Output of a DFT surrogate for materials that may not exist

Compound, Space group, Case, Theory, Remark, Result
AgCu2NbSe4, P-42m, interstitial H, "an ML model of the study of a defect (r2SCAN, against HSE06's band edges)", further charges may be stable, "defect's formation energy in mid-gap, under the growth that favours it 2.1 eV"
Ir3 Pd7 Rh3, "Imm2, no. 44", (010) facet, ML-r²SCAN, -, surface energy 1.9 J/m2
amorphous Ga38.1Mg2.4O59.5, -, -, ML-r²SCAN, a learned potential made the glass, static dielectric constant 11
CoSi(100)/TiO2(101) [I4_1/amd] interface, -, -, ML-r2SCAN+rVV10 with HSE06 band edges, this method failed a lab check, electron barrier 0.2 eV